Estimates, from a fitted model

For each compound: ML-estimated shear modulus [GPa]; ML-estimated highest phonon frequency [wavenumbers]; ML-estimated formation energy [eV/at.]; ML-estimated θ_D [K]
C4Gd4Sn3, 38 686 -0.41 253
Re0.5Fe0.5, 150 222 -0.01 429
CrH4O6Sr (No. 15), 16 2511 -1.68 331
Cr2IC, 46 710 -0.17 316
Al0.96Ga3.04Bi2O9, 57 870 -2.06 401
Br2F4Te, 5.2 621 -1.47 135